# Values estimated by a neural network for real and hypothetical materials (not calculations)

compound  symmetry  theory  remark  result
a-Ta-Hf-Ti-O (cation ratio Ta:Hf:Ti = 63:32:5)  -  ML-r2SCAN  a learned potential made the glass  static dielectric constant 18.5
intermetallic Ba4Ir2PdRh  Pm  ML-r2SCAN  -  plasma frequency 2.34 eV